Rough figures, taken from calculations and perturbed at random.

Approximate HSE06 predicts the bulk-to-interface segregation energy ΔE_seg (InP bulk reference) for N incorporated on As or P sites at the In0.5Al0.5As/InP(001) heterojunction interface (1.43×10¹⁴/cm²) to be about -0.31 eV.
For the bulk-to-interface segregation energy ΔE_seg (AlAs bulk reference) for substitutional Se on the As site at the AlAs/GaAs(001) interface (0.78×10¹⁴/cm²), the approximate r²SCAN value is about 0.2 eV.
For a system consisting of H_i at the In0.25Ga0.75As/GaAs(001) heterointerface (1.56×10¹⁴/cm²), the approximate HSE06 bulk-to-interface segregation energy ΔE_seg (In0.25Ga0.75As bulk reference) is 0.11 eV.
Estimated bulk-to-interface segregation energy ΔE_seg (GaAs bulk reference) for substitutional C on the As site at the Al0.5Ga0.5As/GaAs(001) interface (1.56×10¹⁴/cm²) (approximate r²SCAN): -0.3 eV.
Approximate r²SCAN predicts the bulk-to-interface segregation energy ΔE_seg (In0.5Al0.5As bulk reference) for Te in place of As at the interface of In0.5Al0.5As on In0.5Ga0.5As(001) (0.72×10¹⁴ per cm²) to be -0.28 eV.
Going by approximate r²SCAN, the E(impurity at interface) − E(impurity in bulk Si) for B substituting for Si at the interface between GaP and the Si(001) substrate (0.84×10¹⁴/cm²) should be about -0.26 eV.
In approximate r²SCAN, the bulk-to-interface segregation energy ΔE_seg (In0.5Ga0.5As bulk reference) associated with substitutional Sc on the Al, Ga or In site at the In0.5Al0.5As/In0.5Ga0.5As(001) heterointerface (0.72×10¹⁴/cm²) is about -0.05 eV.
The approximate HSE06 data give the bulk-to-interface segregation energy ΔE_seg (In0.5Ga0.5P bulk reference) for Ge in place of Ga or In at the interface of In0.5Ga0.5P on GaAs(001) (1.56×10¹⁴ per cm²) as -0.07 eV.
Approximate r²SCAN | Si0.75Ge0.25 on (001) Si with C substitution for either Ge or Si at the interface (0.42×10¹⁴/cm²) (remark: the alloy is an ordered stand-in) | E(impurity at interface) − E(impurity in bulk Si) | -0.05 eV
The entry for B incorporated on Al or Ga sites at the AlN/GaN(0001) heterojunction interface (2.85×10¹⁴/cm²) records the approximate r²SCAN bulk-to-interface segregation energy ΔE_seg (AlN bulk reference) as -0.14 eV.
For B incorporated on Al or Ga sites at the Al0.25Ga0.75N/GaN(0001) heterojunction interface (2.85×10¹⁴/cm²), we find the approximate HSE06 bulk-to-interface segregation energy ΔE_seg (Al0.25Ga0.75N bulk reference) to be 0.1 eV.
For B incorporated on Al or Ga sites at the Al0.25Ga0.75As/GaAs(001) heterojunction interface (1.56×10¹⁴/cm²), we find the approximate HSE06 bulk-to-interface segregation energy ΔE_seg (GaAs bulk reference) to be about 0.1 eV.
The approximate r²SCAN result for the E(impurity at interface) − E(impurity in bulk Si) of Si0.5Ge0.5 on (110) Si with Ga substitution for either Ge or Si at the interface (1.19×10¹⁴/cm²) (remark: the alloy is an ordered stand-in) is -0.3 eV.
